Estimated by a model fitted to DFT

Interstitial H adjacent to Se replacing O in ZnO was studied in estimated HSE06, where its binding energy of the complex (energy released on pairing) for Se_O^0 + H_i^+1 -> (Se_O–H_i)^+1 equals 0.09 eV.

A native C interstitial adjacent to F replacing Si in 4H-SiC was studied in ML-HSE06, where its binding energy of the complex (energy released on pairing) for F_Si^0 + C_i^0 -> (F_Si–C_i)^0 equals 4.8 eV.

Within estimated HSE06, interstitial H adjacent to Sb replacing Al in AlN is found to have a binding energy of the complex (energy released on pairing) for Sb_Al^0 + H_i^-1 -> (Sb_Al–H_i)^-1 of 0.63 eV.

Within ML-HSE06, Be on Hf's site next to C on O's site in monoclinic HfO2 [P21/c] is found to have a binding energy of the complex (energy released on pairing) for n-type limit, E_F = E_c of -0.96 eV.